crystalline MoWN2 in contact with a-Al2O3, interfacial oxygen 2 nm⁻²; ML-r²SCAN (remark: a learned potential made the glass); work per unit area to separate the interface without relaxation: 2.6 J/m^2
tetragonal Ni-Pt compound Ni3Pt13 (space group P4/mmm); ML-r²SCAN; plasma frequency ω_p: 5.8 eV
Hf2GeSi3 (space group C2); ML-r²SCAN, quasi-harmonic to first order; r2SCAN-calculated average linear thermal expansivity at T = 300 K: 9 ppm/K
A15 molybdenum, dilute Bi impurity; ML-r²SCAN; ΔH_sol (elemental solute reference): 2.0 eV
R-3m RbErO2(10-14) on Fm-3m NiO(100); ML-r²SCAN+rVV10 (remark: this method failed a lab check); work of separation (WoS): 1.0 J/m^2
hexagonal SbTa3O6 (space group P6322); ML-HSE06; predicted electronic band gap: 0.0 eV
NbAu2(10-10) (P6/mmm)/ZnO(0001)A (P63mc); ML-r²SCAN+rVV10 (remark: this method failed a lab check); work of separation (WoS): 3.6 J/m^2
In0.125Al0.625Ga0.25N/AlN heterojunction (substrate: GaN(0001)); ML-HSE06 + spin-orbit coupling (remark: this method failed a lab check); conduction band offset of AlN with respect to In0.125Al0.625Ga0.25N: 1.1 eV
LaCuGe2 (space group Cmcm); ML-r²SCAN; plasma frequency ω_p: 3.5 eV
Sc2TeS2 (space group Immm), interstitial N; an ML model of the study of a defect (r²SCAN+rVV10, against HSE06's band edges) (remark: further charges may be stable); E_form (mid-gap Fermi level, growth conditions favoring the defect): 2.5 eV
tetragonal cesium potassium manganese chloride CsKMnCl4 (space group P4/nmm), (103) facet; ML-r²SCAN+U+rVV10; valence band maximum below the vacuum level: 6.1 eV
Mg0.59Si0.23Al0.18O1.32 glass; ML-HSE06 (remark: a learned potential made the glass); predicted electronic gap counting tail states: 5.0 eV
orthorhombic LiGeSi2As3 (space group Pnma); ML-r²SCAN+rVV10; K_0: 31 GPa
VC(001)/Cu3Au(111) interface; ML-r²SCAN+rVV10 (remark: this method failed a lab check); interfacial cleavage energy: 2.1 J/m^2
trigonal Cr-Ti-Pt compound CrTiPt2 (space group P-3m1), (10-10) facet; an ML model of the study of adsorption in HSE06+D4 (starting from r²SCAN's structures); energy of adsorption of oxygen from D4-corrected HSE06: -1.8 eV
rhombohedral LuOCl (lutetium oxychloride) (space group R-3m), (11-20) facet; ML-r²SCAN+D4; valence band maximum below the vacuum level: 6.5 eV
Zn0.72W0.19Ga0.09O1.43 glass; ML-r²SCAN with HSE06's shift (remark: a learned potential made the glass; this method failed a lab check); predicted E_g (Tauc): 3.6 eV
orthorhombic CuSbS (space group Pnma), neutral Cu vacancy (V_Cu), copper-rich environment; ML-r²SCAN; E_f: 0.1 eV
monoclinic Ca5U4CoPtO18 (space group C2/c); ML-r²SCAN+U; effective hole mass: 11 m_0
tetragonal K4TiSn4TeO11 (space group I4/mmm); ML-r²SCAN; ΔH_f: -1.9 eV per atom
PbTaO3F (space group P21/c); ML-r²SCAN; K_0: 64 GPa
orthorhombic Cu-Ga compound Cu5Ga6 (space group Immm), (123) facet; ML-r²SCAN; work function: 4.5 eV
graphite-type C(0001)/W(110) interface; ML-r²SCAN+rVV10 (remark: this method failed a lab check); interfacial cleavage energy: 0.8 J/m^2
tetragonal silver bismuth fluoride AgBiF4 (space group P4/mmm), (100) facet; ML-r²SCAN; surface formation energy: 0.4 J/m^2
triclinic C16H19FN2O (space group P-1); ML-r²SCAN+rVV10; average electron effective mass: 7 m_0
orthorhombic strontium manganese nitride Sr3MnN3 (space group Cmcm); ML-r²SCAN; average electron effective mass: 1.6 m_0
Nb3Pt on AlAs(001); ML-r²SCAN; γ_int: 1.0 J/m^2
orthorhombic lanthanum bismuth telluride La3Bi2Te (space group Immm), (103) facet; ML-r²SCAN+rVV10; work function: 3.2 eV
Li2O(110)/Sb(0001) interface; ML-r²SCAN+rVV10 with HSE06 band edges; Schottky barrier height for electrons: 4.5 eV
tetragonal yttrium tungsten iridium silicide Y2WIr4Si3 (space group I-4m2); ML-r²SCAN; ΔH_f: -1.0 eV per atom
monoclinic thorium magnesium tin phosphide Th3Mg2Sn2P8 (space group P21/m), P vacancy (V_P); ML-DD-RSH-CAM (remark: further charges may be stable); (0/-) CTL above the VBM: 0.6 eV
Mg2ZnCdS4 (space group I-42m); ML-r²SCAN; average electron effective mass: 0.24 m_0